Neither calculated nor measured, every value below is a machine-learned model's estimate of what the named method would find. Some random noise has been added.

System: the Sc_i defect at an interface site in the Rh (fcc)/Si(111) stack (remark: an idealized interface); functional: ML-predicted r2SCAN; interfacial dopant segregation energy: about -3.6 eV.
Based on ML-predicted HSE06, the full dissociation energy (cost of separating the cluster into a vacancy and individual dopants, all neutral) for a vacancy with one Be and three Zn on neighbouring lattice sites in germanium is estimated at 3.1 eV.
For the pair binding strength (energy by which the neutral pair lies below its separate neutral constituents) for a complex of Ca at a site normally held by Ge and substitutional Hf on the Si site at nearest-neighbour separation in SiGe, ordered as zinc blende (the real alloy is random), the ML-predicted HSE06 value is 2.3 eV.
If ML-predicted r2SCAN+rVV10 is used for the interface between In(101) and ZrC(001) (rock salt structure) containing an amount of S equivalent to 2/3 ML (remark: this method has passed no lab check, and failed one on pairs that react), the resulting work of separation is 0.7 J/m².
The ML-predicted r2SCAN+rVV10 number for the relaxed work of separation (cost per unit area of detaching the film, with the impurity on the more favourable face) of Ga(010) deposited over N at 0.75 monolayer coverage on 4H-type SiC(11-20) (remark: this method failed its lab check) is 3.0 J/m2.
